| compound | symmetry | system | functional | remark | result |
|---|---|---|---|---|---|
| C12H10LiIN6 | P-1 | - | ML-r2SCAN+rVV10 | - | estimated bandgap energy 2.4 eV |
| WBiY2O8 | Cmmm | - | ML-r²SCAN | - | ΔHf -2.6 eV atom⁻¹ |
| Fm-3m NaCl(110) on R-3m MgAl2Se4(0001) | - | - | ML-r2SCAN+rVV10 with HSE06 band edges | - | valence-band offset (NaCl minus MgAl2Se4) -2.2 eV |
| LaSiGe | I4_1md | silicon–germanium anti-site defect pair, charge: 0 | ML-r²SCAN | - | close anti-site pair energy 0.0 eV |
| Ca7In3As3N18 | P1 | - | ML-r²SCAN | - | shear modulus G 38 GPa |
| Al2CaTe4 | P2/m | (012)-oriented surface | ML-r2SCAN+rVV10 | - | valence band maximum below the vacuum level 5.5 eV |
| Hf4GeC2 | F-43m | - | ML-r²SCAN | - | electron-phonon resistivity at 300 K 67 μΩ-cm |
| hexagonal MgTe(10-10)/tetragonal Ba4Sb2O(001) heterojunction | - | - | ML-r2SCAN+rVV10 with HSE06 band edges | - | valence-band offset (MgTe minus Ba4Sb2O) -1.3 eV |
| LaGeSbO6 | P312 | - | ML-r²SCAN | - | ε_elec from r2SCAN 3.7 |
| SnCdRb2S4 | C2/c | temperature: 300 | ML-r²SCAN | - | isotopically pure average lattice thermal conductivity at room temperature (r2SCAN, BTE) 0.4 W/m·K |
| C-type Dy2O3(110)/monoclinic BiSe2(10-1) heterojunction | - | - | ML-r2SCAN+rVV10 with HSE06 band edges | 4f levels left out | valence-band offset (Dy2O3 minus BiSe2) -1.9 eV |
| La2Pd4Sn3 | Cmce | (101) surface | ML-r²SCAN | - | surface energy per unit area 1.0 J/m^2 |